Machine-learning estimates, not calculations

zinc-blende GaAs, F_i-Mn_i by ML-predicted HSE06 -> binding energy of the complex (F_i′ + Mn_i^• ⇌ (F_i-Mn_i)^×, positive if bound) 0.71 eV
m-ZrO2, As_O-Ge_Zr by surrogate HSE06 -> binding energy of the complex (As_O^••••••• + Ge_Zr^× ⇌ (As_O-Ge_Zr)^•••••••, positive if bound) 1.46 eV
θ-Al2O3 (C2/m, No. 12), Ba_Al-Nb_Al by ML-estimated HSE06 -> binding energy of the complex (neutral pair from neutral constituents, positive if bound) 3.51 eV
wurtzite GaN, Ti_Ga-C_i by surrogate HSE06 -> binding energy of the complex (Ti_Ga^× + C_i^× ⇌ (Ti_Ga-C_i)^×, positive if bound) 1.34 eV
4H-SiC, F_i-N_i by estimated HSE06 -> binding energy of the complex (F_i^• + N_i^× ⇌ (F_i-N_i)^•, positive if bound) 1.81 eV
diamond cubic Si (Fd-3m), interstitial C next to interstitial Li by surrogate HSE06 -> binding energy of the complex (C_i^× + Li_i^• ⇌ (C_i-Li_i)^•, positive if bound) 0.71 eV
Ge-I, Si_Ge-Cu_i by ML-HSE06 -> binding energy of the complex (neutral pair from neutral constituents, positive if bound) 0.04 eV
bixbyite In2O3 (Ia-3, No. 206), Cr_i-K_i by ML-HSE06 -> binding energy of the complex (Cr_i^••• + K_i^• ⇌ (Cr_i-K_i)^••••, positive if bound) -0.9 eV
α-quartz SiO2 (P3_221, No. 154), Mg_Si-Nb_Si by estimated HSE06 -> binding energy of the complex (n-type limit, EF = Ec, positive if bound) -1.32 eV
MgO (Fm-3m, No. 225), S_O-Se_O by ML-HSE06 -> binding energy of the complex (S_O^•• + Se_O^•• ⇌ (S_O-Se_O)^••••, positive if bound) 0.42 eV
ferroelectric orthorhombic HfO2, Ag_Hf-S_O by ML-predicted HSE06 -> binding energy of the complex (n-type limit, EF = Ec, positive if bound) 0.64 eV
rhombohedral perovskite LaAlO3, C_i-H_i by ML-HSE06 -> binding energy of the complex (C_i′′ + H_i^• ⇌ (C_i-H_i)′, positive if bound) 1.77 eV
hexagonal La2O3 (P-3m1), Li on La's site next to interstitial vanadium (V, which isn't a vacancy) by ML-HSE06 -> binding energy of the complex (Li_La′′ + vanadium_i^••• ⇌ (Li_La-vanadium_i)^•, positive if bound) 2.17 eV
2H-WS2, Nb_W-F_i by ML-predicted HSE06 -> binding energy of the complex (neutral pair from neutral constituents, positive if bound) -0.38 eV
α-CaF2, C_F-H_i by ML-estimated HSE06 -> binding energy of the complex (C_F′ + H_i^• ⇌ (C_F-H_i)^×, positive if bound) 3.42 eV
wurtzite AlN (P63mc), Li on Al's site next to interstitial K by ML-HSE06 -> binding energy of the complex (p-type limit, EF = Ev, positive if bound) 0.47 eV
HfZrO4 (Pc), C on Hf's site next to In on Hf's site, an ordered alloy by estimated HSE06 -> binding energy of the complex (C_Hf′′′′ + In_Hf′ ⇌ (C_Hf-In_Hf)′′′′′, positive if bound) -0.12 eV
diamond (C), Cl_C-Mn_i by ML-estimated HSE06 -> binding energy of the complex (Cl_C^•• + Mn_i^•• ⇌ (Cl_C-Mn_i)^••••, positive if bound) -1.95 eV
InGaZnO4 (P2/m, No. 10), W_In-Co_i, ordered alloy structure by ML-predicted HSE06 -> binding energy of the complex (W_In^••• + Co_i^•• ⇌ (W_In-Co_i)^•••••, positive if bound) -1.59 eV
wurtzite ZnO, Cu_Zn-N_i by ML-estimated HSE06 -> binding energy of the complex (n-type limit, EF = Ec, positive if bound) 0.52 eV
h-BN (P63/mmc), Sc on B's site next to Y on B's site by ML-predicted HSE06 -> binding energy of the complex (Sc_B^× + Y_B^× ⇌ (Sc_B-Y_B)^×, positive if bound) 0.52 eV
cubic GaSb, B_Ga-Ti_Ga by estimated HSE06 -> binding energy of the complex (B_Ga^× + Ti_Ga^• ⇌ (B_Ga-Ti_Ga)^•, positive if bound) -0.02 eV
beta-Ga2O3, Mg_Ga-F_i by estimated HSE06 -> binding energy of the complex (Mg_Ga′ + F_i′ ⇌ (Mg_Ga-F_i)′′, positive if bound) -0.02 eV
rutile (TiO2), Hf_Ti-Se_O by estimated HSE06 -> binding energy of the complex (Hf_Ti^× + Se_O^•••• + h⁺ ⇌ (Hf_Ti-Se_O)^•••••, positive if bound) 0.05 eV
2H-WSe2 (P63/mmc), Lu on W's site next to Zr on W's site by ML-HSE06 -> binding energy of the complex (Lu_W^× + Zr_W^× ⇌ (Lu_W-Zr_W)^×, positive if bound) 0.76 eV
wurtzite BeO, K_Be-Fe_i by surrogate HSE06 -> binding energy of the complex (K_Be′ + Fe_i^× ⇌ (K_Be-Fe_i)′, positive if bound) 0.54 eV
rutile SnO2, O_Sn-Ta_Sn by ML-HSE06 -> binding energy of the complex (O_Sn^× + Ta_Sn^• ⇌ (O_Sn-Ta_Sn)^•, positive if bound) 0.74 eV
bixbyite Sc2O3, Ba_Sc-Ti_Sc by ML-estimated HSE06 -> binding energy of the complex (n-type limit, EF = Ec, positive if bound) -0.01 eV